## cubic La₂O₃ (110) contacted by orthorhombic Cu₂GeTe₃ (010)
ML-r²SCAN+rVV10 with HSE06 band edges results
remark: this method failed a lab check
electron barrier: 2.57 eV

## a-ZnGeSiOx (Zn:Ge:Si = 42:36:22)
ML-r²SCAN+rVV10 results
remark: a learned potential made the glass
formation energy: -1.99 eV/atom

## VP on ZnS(110)
ML-r2SCAN meta-GGA results
interface energy: 1.38 J/m²

## Tl (0001)/ZnGa₂O₄ (001) (spinel structure) stack
ML-r²SCAN+rVV10 results
remark: this method failed a lab check
work of separation: 0.72 J/m²

## CuPd (110)/PtSi (011) (MnP structure) stack
ML-r²SCAN+rVV10 results
remark: this method failed a lab check
work of separation: 3.18 J/m²

## ZnGeP2 (I-42d), Zn on P's site
ML-DD-RSH-CAM results
remark: further charges may be stable
transition level above valence band (0/-1): 1.08 eV

## a-GaHfTiTaOx (Ga:Hf:Ti:Ta = 72:14:8:6)
ML-r²SCAN+rVV10 results
remark: a learned potential made the glass
Young's modulus: 116 GPa

## N₃Nd₂Zr₃ (P2₁/m)
ML-r2SCAN meta-GGA results
shear modulus: 75 GPa

## a-Ga₀.₉Nd₀.₁O₁.₅–SiGe₃ interface
ML-r²SCAN with hybrid band edges results
remark: a learned potential made the glass; this method failed a lab check; 4f levels left out
electron barrier: 0.33 eV

## Fm-3m LuS(100) on R-3m Ba3V2O8(0001)
ML-r²SCAN+rVV10 results
remark: this method failed a lab check
work of separation: 0.70 J/m²

## Ba2SrAs4 (Fdd2), (331) surface
ML-r²SCAN+rVV10 results
surface energy: 0.65 J/m²

## Ni₄B₃/ZnO (101̄0) metal-semiconductor junction
ML-r²SCAN with HSE06 band edges results
remark: this method failed a lab check
electron barrier: -0.08 eV

## Ca8MgSc3Ag8 (R3)
ML-r2SCAN meta-GGA results
predicted band gap: 0.00 eV

## β-(In₀.₁₂₅Ga₀.₈₇₅)₂O₃/β-(Al₀.₇₅In₀.₂₅)₂O₃ heterojunction, pseudomorphic on β-Al₀.₅In₀.₂₅Ga₁.₂₅O₃(2̄01)
an ML model of a dielectric-dependent hybrid with spin–orbit coupling results
remark: this method failed a lab check
electron barrier from the first layer into the second: 1.03 eV

## GeS₄Sc₂ (Pnma), (210) surface
ML-r²SCAN+rVV10 results
surface energy: 0.62 J/m²

## PTO (I4/m), nitrogen on the oxygen site
ML-r²SCAN with HSE06 band edges results
remark: further charges may be stable
transition level above valence band (+1/0): 0.76 eV

## As₂BaHf (R3̄m)
ML-r²SCAN+rVV10 results
plasma frequency: 1.89 eV

## Rb3LiNp3S8 (R-3m)
ML-r²SCAN+rVV10 results
hole mass: 8.2 m_e

## Pm-3m TiRu(100) on F-43m BAs(111)B
ML-r²SCAN+rVV10 with HSE06 band edges results
remark: this method failed a lab check
electron barrier: 1.29 eV

## cubic CsF (110) on a C54 RuAl₂ (001) substrate
ML-r²SCAN+rVV10 with HSE06 band edges results
valence offset (film less substrate): -5.44 eV

## (La,Ti)O_x-inserted amorphous SiO₂/HfO₂ (inserted cations: 75% La, 25% Ti)
ML-r2SCAN meta-GGA results
remark: a learned potential made the glass; this method failed a lab check; the HfO2 is largely crystalline
threshold shift: -0.496 V

## C₆NTi₈ (Fm3̄m)
ML-r2SCAN meta-GGA results
predicted band gap: 0.00 eV

## a-ZnGeWInOx (Zn:Ge:W:In = 36:32:28:4)
ML-r²SCAN+rVV10 results
remark: a learned potential made the glass
formation energy: -1.89 eV/atom

## a-Ge–Si–S (22 at.% Ge, 18 at.% Si and 60 at.% S)
ML-r²SCAN+D3 results
remark: a learned potential made the glass
formation energy: -0.43 eV/atom

## a-TeSe (atomic ratio Te:Se = 70:30)
an ML model of a learned potential results
density: 5.46 g/cm³

## ErGaPt (Pnma), (100) surface
ML-r2SCAN meta-GGA results
work function: 2.82 eV

## C₄Cr₅Pr₂Ta₃ (R3), (112̄0) surface
ML-r2SCAN meta-GGA results
surface energy: 1.97 J/m²

## orthorhombic Ca₃GeO (110) on a tetragonal AgAlSe₂ (103) substrate
ML-r²SCAN+rVV10 with HSE06 band edges results
valence offset (film less substrate): 1.95 eV

## hexagonal Hf₃Al₃C₅ (0001)/cubic BaTe (100) stack
ML-r²SCAN+rVV10 results
remark: this method failed a lab check
work of separation: 0.89 J/m²

## Sr8Ca7HgO16 (Fmmm), interstitial N
an ML model of the study of a defect (r²SCAN, against HSE06's band edges) results
remark: further charges may be stable
defect's formation energy in mid-gap, under the growth that favours it: 4.57 eV

## AlAsSb (Sb fraction 0.3125)/AlGaAs (Al fraction 0.4375) heterojunction, pseudomorphic on AlAs₀.₉₃₇₅P₀.₀₆₂₅(001)
ML-HSE06 with spin–orbit coupling results
remark: this method failed a lab check
electron barrier from the first layer into the second: 0.33 eV

## Fe3MgO (Pm-3m), (100) surface
ML-RPBE results
adsorption energy of N by RPBE: -1.02 eV